ML estimates for known or invented materials:

ML-DFT-r2SCAN predicts that Mn$_3$Y$_2$Si (#194) has a reflectance (550 nm) of 50 %.
ML-DFT-r2SCAN predicts that Ca$_{14}$Cd$_7$P$_7$W$_3$N$_8$ (#36) has a reflectance (550 nm) of 34 %.
ML-DFT-r2SCAN gives Pd$_7$Zn$_6$Zr$_2$La$_3$ (#47) a reflectance (550 nm) of 54 %.
ML-DFT-r2SCAN gives InMg$_{14}$Zn (#123) a reflectance (550 nm) of 90 %.
ML-DFT-r2SCAN predicts that Mn$_2$InNi (#67) has a reflectance (550 nm) of 50 %.
ML-DFT-r2SCAN gives YAl3Pd2 (C2/m) a reflectance (550 nm) of 53 %.
ML-DFT-r2SCAN predicts that Y<sub>3</sub>MnIn<sub>3</sub>Sn<sub>2</sub> (P-62m) has a reflectance (550 nm) of 51 %.
ML-DFT-r2SCAN predicts that TiFeCr2 (P4/mmm) has a reflectance (550 nm) of 55 %.
ML-DFT-r2SCAN predicts that SrAlPd5Ga2 (P63/mmc) has a reflectance (550 nm) of 57 %.
ML-DFT-r2SCAN gives Ir$_2$Ti$_3$Zr$_{11}$ (#123) a reflectance (550 nm) of 58 %.
ML-DFT-r2SCAN predicts that Ca4RhIn3 (P4/mmm) has a reflectance (550 nm) of 58 %.
ML-DFT-r2SCAN gives Ga$_2$NiYGe$_2$ (#74) a reflectance (550 nm) of 59 %.
ML-DFT-r2SCAN gives SnHf$_2$ (#189) a reflectance (550 nm) of 53 %.
ML-DFT-r2SCAN predicts that NiNb$_6$N$_2$ (#189) has a reflectance (550 nm) of 57 %.
ML-DFT-r2SCAN gives Sc$_{12}$AlSi$_6$Sn$_3$Se$_6$ (#187) a reflectance (550 nm) of 45 %.
ML-DFT-r2SCAN predicts that Os$_3$ReSi$_4$ (#146) has a reflectance (550 nm) of 39 %.
ML-DFT-r2SCAN predicts that Ni$_6$HfY (#25) has a reflectance (550 nm) of 59 %.
ML-DFT-r2SCAN predicts that Mg23ZnGa3Pd2Rh18 (P21/m) has a reflectance (550 nm) of 59 %.
ML-DFT-r2SCAN gives SnAl$_3$Fe$_4$Y$_2$ (#115) a reflectance (550 nm) of 50 %.
ML-DFT-r2SCAN predicts that Sr$_3$Zr$_4$Sc$_2$Ge$_{18}$Ru$_9$ (#160) has a reflectance (550 nm) of 49 %.
ML-DFT-r2SCAN predicts that Ga$_5$Zr$_2$Si (#63) has a reflectance (550 nm) of 60 %.
ML-DFT-r2SCAN gives Ni$_4$Co$_3$Fe (#123) a reflectance (550 nm) of 64 %.
ML-DFT-r2SCAN predicts that Ba3Pd2As4 (C2/m) has a reflectance (550 nm) of 40 %.
ML-DFT-r2SCAN predicts that Zn$_{11}$HfMg (#12) has a reflectance (550 nm) of 63 %.
ML-DFT-r2SCAN gives GaThMg (#139) a reflectance (550 nm) of 60 %.
ML-DFT-r2SCAN gives Ga$_3$AlPd (#11) a reflectance (550 nm) of 71 %.
ML-DFT-r2SCAN gives Ga$_2$Pt$_2$Rh (#164) a reflectance (550 nm) of 56 %.
ML-DFT-r2SCAN gives Mg3Ga5Co7Au (R3m) a reflectance (550 nm) of 55 %.
ML-DFT-r2SCAN predicts that IrCu$_5$Ca$_7$Ba$_2$ (#194) has a reflectance (550 nm) of 56 %.
ML-DFT-r2SCAN predicts that Mo2AlGe3 (Amm2) has a reflectance (550 nm) of 47 %.
ML-DFT-r2SCAN gives Ga$_3$Cr$_6$O$_2$N (#123) a reflectance (550 nm) of 50 %.
ML-DFT-r2SCAN predicts that Bi$_2$AuPd$_5$ (#71) has a reflectance (550 nm) of 59 %.